crystal & symmetry & case & theory & lattice thermal conductivity [W/(m K)] \\
\hline
HgBe2Se3 & Cc & evaluated at temperature T = 300 K & ML-r2SCAN+rVV10 & 2.8 \\